Properties predicted by machine learning for possibly hypothetical materials (not simulated directly)

Ga3AgY2 (No. 156) / ML-DFT-r2SCAN / minimum unscreened plasma energy over polarizations: 1.5 eV
Rh2Fe8GaTi10Hf (No. 82) / ML-DFT-r2SCAN / minimum unscreened plasma energy over polarizations: 2.2 eV
W2AuTe4 (No. 156) / ML-r²SCAN+rVV10 / minimum unscreened plasma energy over polarizations: 1.2 eV
VRhLaF (No. 129) / ML-DFT-r2SCAN / minimum unscreened plasma energy over polarizations: 1.2 eV
RhAgGe (Pnma) / ML-DFT-r2SCAN / minimum unscreened plasma energy over polarizations: 3.2 eV
Ni2Ca2La (No. 12) / ML-DFT-r2SCAN / minimum unscreened plasma energy over polarizations: 2.2 eV
Zn2AuSc3 (No. 123) / ML-DFT-r2SCAN / minimum unscreened plasma energy over polarizations: 3.7 eV
Ta8PRu2Rh21 (R3m) / ML-DFT-r2SCAN / minimum unscreened plasma energy over polarizations: 2.6 eV